Predictions of a model fitted to DFT for possibly hypothetical materials (not first-principles results)

Crystal & Space group & Functional & Result \\
\hline
BaScInTiO6 & P-1 & ML-r2SCAN meta-GGA & high-frequency dielectric constant ε_∞ (r2SCAN) 4.14 \\
Cu2Mn5Li3F20 & I41md, no. 109 & ML-r2SCAN+U and HSE06 & ion-clamped dielectric constant 2.68 \\